# Learned estimates of DFT results for materials that may not exist (not calculations)

With ML-DFT-r2SCAN, we obtain for Cu4ZnS4 (I-42m) a ħω_p of 3.78 eV.
Calculations on melt-quenched amorphous Si₁₂.₁Hf₁₀.₆Ga₈.₄Zn₅.₅O₆₃.₄ with ML-DFT-r2SCAN (remark: a learned potential made the glass) yield a static dielectric constant of 10.3.